Machine-learning estimates, not calculations

1. polar orthorhombic hafnia, interstitial nitrogen (N_i) diffusion, +3 charge state: ML-estimated HSE06 migration barrier 1.01 eV
2. corundum aluminum oxide, interstitial iodine (I_i) diffusion, +3 charge state: surrogate r2SCAN migration barrier 2.79 eV
3. diamond cubic Si (Fd-3m), interstitial Mn next to interstitial Mn: ML-estimated HSE06 binding energy of the complex (positive if bound) for (Mn_i–Mn_i)⁺² formed from Mn_i⁺¹ + Mn_i⁺¹ 0.77 eV
4. 2H-WSe2 (P63/mmc), Ga on Se's site next to W on Se's site: ML-predicted HSE06 binding energy of the complex (positive if bound) for (Ga_Se–W_Se)⁻¹ formed from Ga_Se⁻¹ + W_Se⁰ 0.23 eV
5. rutile stannic oxide, aluminum–potassium defect pair (Al_Sn–K_i): estimated HSE06 (remark: shallow levels aren't counted) trap depth E_c − E_t (+1/0) 2.42 eV
6. C (Fd-3m), Co migration by the vacancy mechanism, diamond-cubic, on C's site, paired with a vacancy of C, charge +2: ML-estimated r2SCAN migration barrier 7.56 eV
7. germanium (Ge), arsenic–lithium defect pair (As_Ge–Li_i): surrogate HSE06 binding energy of the complex (positive if bound) for (As_Ge–Li_i)⁺² formed from As_Ge⁺¹ + Li_i⁺¹ -0.33 eV
8. orthorhombic nickel monosilicide, diffusion of silicon-site tellurium via silicon vacancies: ML-predicted r2SCAN migration barrier 1.95 eV
9. SiC (P63mc), Hf migration by the interstitial mechanism, 4H, charge +1: estimated HSE06 migration barrier 2.17 eV
10. rutile titania (P42/mnm, No. 136), oxygen–phosphorus defect pair (O_Ti–P_Ti): estimated HSE06 binding energy of the complex (positive if bound) for neutral defects 0.97 eV
11. gallium(III) arsenide (GaAs), carbon–fluorine defect pair (C_As–F_i): surrogate HSE06 binding energy of the complex (positive if bound) for (C_As–F_i)⁰ formed from C_As⁻¹ + F_i⁺¹ 0.81 eV
12. molybdenite (molybdenum disulphide) (P63/mmc, No. 194), vacancy–iron defect pair (Va_Mo–Fe_i): surrogate HSE06 binding energy of the complex (positive if bound) for (Va_Mo–Fe_i)⁺¹ formed from Va_Mo⁻¹ + Fe_i⁺² 2.19 eV
13. alpha-stannous oxide, beryllium–carbon defect pair (Be_Sn–C_O): ML-HSE06 binding energy of the complex (positive if bound) for neutral defects 1.4 eV
14. aluminum nitride (AlN), arsenic–nickel defect pair (As_N–Ni_Al): estimated HSE06 binding energy of the complex (positive if bound) for (As_N–Ni_Al)⁺³ formed from As_N⁺² + Ni_Al⁺¹ 2.36 eV
15. bixbyite indium(III) oxide, fluorine–nitrogen defect pair (F_O–N_i): ML-estimated HSE06 (remark: shallow levels aren't counted) trap level E_t − E_v (+2/0) 1.53 eV
16. bixbyite yttria, interstitial cobalt (Co_i) diffusion, +3 charge state: ML-estimated r2SCAN migration barrier 1.54 eV